ML-r2SCAN gives Al3 Au1 Cs8 Ga3 Sn5 in R3c a high-frequency dielectric constant ε∞ (r2SCAN) of 8.5. ML-r2SCAN+rVV10 predicts that a TaSb2(001) (C2/m)/CuInSe2(101) (I-42d) junction (remark: this method failed a lab check) has a separation work of 1.77 J/m^2.